Neural-network predictions for known or invented materials:

AlP₃N₆ (Ia3̄), nitrogen on the aluminum site, in the growth that favours it most by ML-r2SCAN with HSE06 band edges (remark: further charges may be stable) => ΔH_f (E_F = E_VBM + E_g/2) 7.28 eV
GaInLa₄AsN₅ (C2/c), vacant arsenic site, in the growth that favours it most by ML-r2SCAN with HSE06 band edges (remark: further charges may be stable) => ΔH_f (E_F = E_VBM + E_g/2) 1.00 eV
Ga₂₇As₂₆N (P1), selenium incorporated on the arsenic sublattice, in the growth that favours it most by ML-r2SCAN with HSE06 band edges (remark: further charges may be stable) => ΔH_f (E_F = E_VBM + E_g/2) 0.19 eV
SnCdAsP (I2₁2₁2₁), sodium interstitial defect by an ML model of the study of a defect (r2SCAN+rVV10, against HSE06's band edges) (remark: further charges may be stable) => mid-gap defect formation energy in the most favourable chemical-potential limit 0.62 eV
ScCuS₂ (Pnma), vacant scandium site, in the growth that favours it most by ML-r2SCAN+rVV10 with HSE06 band edges (remark: further charges may be stable) => ΔH_f (E_F = E_VBM + E_g/2) 1.02 eV
BaSiO₃ (R3c), hydrogen interstitial defect by an ML model of the study of a defect (r2SCAN, against HSE06's band edges) (remark: further charges may be stable) => mid-gap defect formation energy in the most favourable chemical-potential limit 0.98 eV
Be3Se2S (Cc), P on Se's site by an ML model of the study of a defect (r2SCAN+rVV10, against HSE06's band edges, with one trapped carrier's self-interaction removed) (remark: further charges may be stable) => mid-gap defect formation energy in the most favourable chemical-potential limit 0.42 eV
HgCu₂SiSe₃S (Cm), tin incorporated on the sulfur sublattice, in the growth that favours it most by ML-r2SCAN with HSE06 band edges (remark: further charges may be stable) => ΔH_f (E_F = E_VBM + E_g/2) 1.76 eV
VBeLiO₄ (Cmcm), lithium self-interstitial, in the growth that favours it most by ML-r2SCAN with HSE06 band edges (remark: further charges may be stable) => ΔH_f (E_F = E_VBM + E_g/2) -0.17 eV
SnSr₂S₄ (Ama2), silicon incorporated on the strontium sublattice, in the growth that favours it most by ML-r2SCAN+rVV10 with HSE06 band edges (remark: further charges may be stable) => ΔH_f (E_F = E_VBM + E_g/2) 1.68 eV
BiLaBa₂O₆ (C2/m), erbium incorporated on the lanthanum sublattice, in the growth that favours it most by ML-r2SCAN with HSE06 band edges (remark: further charges may be stable) => ΔH_f (E_F = E_VBM + E_g/2) 0.15 eV
Mg2Cd3S5 (I-4m2), Mg on Cd's site, in the growth that favours it most by ML-r2SCAN+rVV10 with HSE06 band edges (remark: further charges may be stable) => ΔH_f (E_F = E_VBM + E_g/2) -0.01 eV
Cu2SiS3 (C2), interstitial H by an ML model of the study of a defect (r2SCAN+rVV10, against HSE06's band edges) (remark: further charges may be stable) => mid-gap defect formation energy in the most favourable chemical-potential limit 1.55 eV
BeCd₃Se₄ (P4̄3m), beryllium on the cadmium site, in the growth that favours it most by ML-r2SCAN with HSE06 band edges (remark: further charges may be stable) => ΔH_f (E_F = E_VBM + E_g/2) 0.18 eV
Al3In3Os2 (Cc), Sn on In's site, in the growth that favours it most by ML-r2SCAN with HSE06 band edges (remark: further charges may be stable) => ΔH_f (E_F = E_VBM + E_g/2) 0.32 eV
Cs2SiTe3 (Cc), Si vacancy, in the growth that favours it most by ML-r2SCAN+rVV10 with HSE06 band edges (remark: further charges may be stable) => ΔH_f (E_F = E_VBM + E_g/2) 0.85 eV
CaGeO3 (P21/c), interstitial Ge, in the growth that favours it most by ML-r2SCAN with HSE06 band edges (remark: further charges may be stable) => ΔH_f (E_F = E_VBM + E_g/2) 2.14 eV
half-Heusler RhZrSb, hydrogen interstitial defect by an ML model of the study of a defect (r2SCAN+rVV10, against HSE06's band edges) (remark: further charges may be stable) => mid-gap defect formation energy in the most favourable chemical-potential limit 1.67 eV
ordered In₀.₈₇₅Al₀.₁₂₅P (F4̄3m), oxygen incorporated on the phosphorus sublattice, in the growth that favours it most by ML-r2SCAN+rVV10 with HSE06 band edges (remark: further charges may be stable) => ΔH_f (E_F = E_VBM + E_g/2) 2.96 eV
LaBi₃O₆ (Ibam), fluorine incorporated on the oxygen sublattice, in the growth that favours it most by ML-r2SCAN with HSE06 band edges (remark: further charges may be stable) => ΔH_f (E_F = E_VBM + E_g/2) -0.21 eV
BaB₂F₈ (C2/m), lanthanum incorporated on the barium sublattice, in the growth that favours it most by ML-r2SCAN with HSE06 band edges (remark: further charges may be stable) => ΔH_f (E_F = E_VBM + E_g/2) -0.91 eV
W₂Ba₃O₉ (R3̄c), lithium interstitial defect by an ML model of the study of a defect (r2SCAN, against HSE06's band edges) (remark: further charges may be stable) => mid-gap defect formation energy in the most favourable chemical-potential limit 0.06 eV
AsS₃ (R32), arsenic on the sulfur site, in the growth that favours it most by ML-r2SCAN+rVV10 with HSE06 band edges (remark: further charges may be stable) => ΔH_f (E_F = E_VBM + E_g/2) 1.13 eV
Ba₇ZrB₆O₁₈ (R3̄), silicon incorporated on the boron sublattice, in the growth that favours it most by ML-r2SCAN with HSE06 band edges (remark: further charges may be stable) => ΔH_f (E_F = E_VBM + E_g/2) 0.40 eV